Estimates, from a fitted model

Columns: ML-estimated volume modulus [GPa]; ML-estimated Debye temperature θ_D [K]
Mg0.215Sr0.7239Ba0.0381O: 100 430
Al10S2Y: 75 420
SrTi0.1Sn0.9O3: 164 510
La2MgTeO6: 107 370
Yb2C: 58 200
EuBr2: 28.8 160
MnNiSnSb (F-43m): 80 230
BaMg0.08Cd1.92: 27.5 160
Tl4Cr5O17: 37.4 240
V0.04Mn1.96In2O7: 233 520
Cr0.998Co0.002F2: 55 330
Fe3Si0.9P0.1: 166 470
BaV2Al9: 81 460
CeAl4Sn12 (Im-3): 58 220
Be3Al1.99Cr0.01Ge6O18: 156 610
Sn4TeSe3: 38.7 190
Si3Bi2Pd3O12: 70 330
Gd2W2O7 (Fd-3m): 167 410
Ba3S: 12.7 110
Sc2Ge2O7: 159 560
Hg3Sb: 36.6 90
Pb0.4Ca0.3Sr0.276Ba0.024MoO4: 73 310
Cr2Ge3O12 (R-3): 32.2 350
Dy0.06Tm0.94 (P6_3/mmc): 45.6 190
Rb6NiO4: 31.3 180
Be2IrO4: 213 550
OAlCu2 (Fm-3m): 139 350
Rb2La2Fe9AsP8: 77 380
CeRuAs: 105 260
K2Re0.5Te0.5Br6: 14.0 130
LaB2 (P6/mmm): 127 540
OsSi1.95Ge0.05 (Pmmn): 220 500